Machine-learning estimates, not calculations

Task: estimate the ML-HSE06 result for the Sc_{Al}–Zr_{Al} pair in zincblende aluminum arsenide (F-43m, cubic) (remark: shallow levels aren't counted).
Answer: transition level ε(-/0) measured from the VBM 2.03 eV

Q: What does surrogate HSE06 give for Cl on O's site next to S on O's site in monoclinic ZrO2 (P21/c) (remark: shallow levels aren't counted)?
A: The transition level ε(0/+) measured from the VBM is 4.82 eV.

Task: estimate the ML-HSE06 result for Te on S's site next to interstitial H in 2H-MoS2 (P63/mmc) (remark: shallow levels aren't counted).
Answer: transition level ε(-/0) measured from the VBM 1.1 eV

Q: What does ML-estimated HSE06 give for K on Ti's site next to La on Ti's site in rutile TiO2 (P42/mnm) (remark: shallow levels aren't counted)?
A: The transition level ε(4-/2-) measured from the VBM is 1.33 eV.

Q: What does ML-HSE06 give for the N_{i}–Si_{i} pair in silicon-I (remark: shallow levels aren't counted)?
A: The transition level ε(-/+) measured from the VBM is 1.09 eV.

Q: What does ML-predicted HSE06 give for the F_{O}–Te_{O} pair in monoclinic hafnium dioxide (P21/c, monoclinic) (remark: shallow levels aren't counted)?
A: The transition level ε(5+/7+) measured from the VBM is 0.69 eV.

Task: estimate the surrogate HSE06 result for the Mg_{Al}–W_{Al} pair in wurtzite aluminum nitride (remark: shallow levels aren't counted).
Answer: transition level ε(2-/-) measured from the VBM 5.41 eV

Task: estimate the surrogate HSE06 result for the Mg_{Sn}–Zr_{Sn} pair in tetragonal rutile stannic oxide (remark: shallow levels aren't counted).
Answer: transition level ε(-/0) measured from the VBM 1.02 eV